Surrogate-model predictions

compound & space group & case & functional & result \\
\hline
GaP & F-43m & mobile interstitial Au, q = -1, zinc-blende & ML-predicted r2SCAN & migration barrier 0.68 eV \\
SiC & P63mc & migration of interstitial Co, 4H, charge +1 & ML-HSE06 & energy barrier for diffusion (excluding formation) 2.27 eV \\
YOF & - & Cr on interstitial sites, q = +3, rhombohedral & ML-estimated r2SCAN & migration barrier 2.29 eV \\
ZnS & F-43m & interstitial W diffusion, zinc-blende, charge +3 & ML-r2SCAN & activation energy for migration 1.37 eV \\